Neural-network predictions.

compound & method & remark & estimated Tauc gap [eV] \\
\hline
amorphous W78Ti14Mg8 oxide & ML-r2SCAN with HSE06's shift & a learned potential made the glass; this method failed a lab check & 4.06 \\
melt-quenched amorphous Zr$_{0.63}$Al$_{0.37}$O$_x$N$_y$ (N/(N+O) = 0.48) & ML-r2SCAN with HSE06's shift & a learned potential made the glass; this method failed a lab check & 3.30 \\
melt-quenched amorphous Ta$_{0.49}$Ti$_{0.4}$Bi$_{0.11}$O$_{2.19}$ & ML-r2SCAN with HSE06's shift & a learned potential made the glass; this method failed a lab check & 4.15 \\
melt-quenched amorphous Al$_{38}$S$_{12}$Te$_{50}$ & ML-r2SCAN with HSE06's shift & a learned potential made the glass; this method failed a lab check & 1.59 \\
melt-quenched amorphous Bi$_{0.83}$Ga$_{0.17}$O$_{1.5}$ & ML-r2SCAN with HSE06's shift & a learned potential made the glass; this method failed a lab check & 3.06 \\
melt-quenched amorphous Ge$_{59}$Se$_{14}$Te$_{27}$ & ML-r2SCAN with HSE06's shift & a learned potential made the glass; this method failed a lab check & 0.40 \\
melt-quenched amorphous Zn$_{0.73}$Si$_{0.18}$Ta$_{0.09}$O$_{1.315}$ & ML-r2SCAN with HSE06's shift & a learned potential made the glass; this method failed a lab check & 3.47 \\
melt-quenched amorphous As$_{45}$Ga$_{12}$Si$_{43}$ & ML-r2SCAN with HSE06's shift & a learned potential made the glass; this method failed a lab check & 1.33 \\
amorphous N76La13Ge11 oxide & ML-r2SCAN with HSE06's shift & a learned potential made the glass; this method failed a lab check & 4.58 \\
amorphous Nb74Si26 oxynitride with 60% N & ML-r2SCAN with HSE06's shift & a learned potential made the glass; this method failed a lab check & 2.92 \\
melt-quenched amorphous Al$_{0.61}$Ga$_{0.25}$W$_{0.14}$O$_{1.71}$ & ML-r2SCAN with HSE06's shift & a learned potential made the glass; this method failed a lab check & 4.41 \\
melt-quenched amorphous Ga$_{19}$Nb$_{25}$Se$_{46}$Te$_{10}$ & ML-r2SCAN with HSE06's shift & a learned potential made the glass; this method failed a lab check & 1.55 \\
amorphous K52Sr25Ti15Hf8 oxide & ML-r2SCAN with HSE06's shift & a learned potential made the glass; this method failed a lab check & 4.12 \\
melt-quenched amorphous La$_{0.5}$Ta$_{0.39}$Zr$_{0.11}$O$_{1.945}$ & ML-r2SCAN with HSE06's shift & a learned potential made the glass; this method failed a lab check & 5.11 \\
melt-quenched amorphous Ta$_{0.48}$Si$_{0.29}$Nb$_{0.23}$O$_{2.355}$ & ML-r2SCAN with HSE06's shift & a learned potential made the glass; this method failed a lab check & 4.56 \\
melt-quenched amorphous As$_{47}$P$_{15}$Sb$_5$Se$_{33}$ & ML-r2SCAN with HSE06's shift & a learned potential made the glass; this method failed a lab check & 1.05 \\
melt-quenched amorphous Ge$_{26}$S$_{47}$Si$_{27}$ & ML-r2SCAN with HSE06's shift & a learned potential made the glass; this method failed a lab check & 1.37 \\
melt-quenched amorphous Ti$_{0.86}$Si$_{0.14}$O$_2$ & ML-r2SCAN with HSE06's shift & a learned potential made the glass; this method failed a lab check & 4.09 \\
melt-quenched amorphous Zr$_{0.45}$Ge$_{0.38}$Hf$_{0.17}$O$_2$ & ML-r2SCAN with HSE06's shift & a learned potential made the glass; this method failed a lab check & 5.19 \\
amorphous Lu14S49Te37 & ML-r2SCAN with HSE06's shift & a learned potential made the glass; this method failed a lab check & 0.96 \\
amorphous Ge26Se52Hf22 & ML-r2SCAN with HSE06's shift & a learned potential made the glass; this method failed a lab check & 1.62 \\
melt-quenched amorphous Zr$_{0.71}$Al$_{0.21}$Ti$_{0.08}$O$_{1.895}$ & ML-r2SCAN with HSE06's shift & a learned potential made the glass; this method failed a lab check & 4.60 \\
amorphous Pd75Si25 oxide & ML-r2SCAN with HSE06's shift & a learned potential made the glass; this method failed a lab check & 3.39 \\
melt-quenched amorphous Si$_{0.51}$P$_{0.24}$Ba$_{0.17}$Ta$_{0.08}$O$_{1.99}$ & ML-r2SCAN with HSE06's shift & a learned potential made the glass; this method failed a lab check & 5.84 \\